Estimates, from a fitted model

# ML-estimated second-order elastic constant C44 [GPa]; ML-estimated volume per atom [Å³]
Lu2Zr2O7 90 12.8
Sb0.9Pt0.1 29 28
Sm2ZnS4 30 23
V2As 80 14.1
FeCoAg [Fm-3m] 62 13.7
Mg3B 23 17.5
GdTi0.98Ta0.02O3 76 11.9